# A fitted model's guesses for real and hypothetical materials

[ML-r2SCAN] orthorhombic SrMg5Cu2 (Immm), neutral vacant Cu site (VCu), copper-rich environment: defect formation enthalpy ΔH_f = 0.55 eV
[ML-r2SCAN+rVV10] monoclinic TiTeSe (P21/m), neutral vacant Ti site (VTi), titanium-rich environment: defect formation enthalpy ΔH_f = 4.27 eV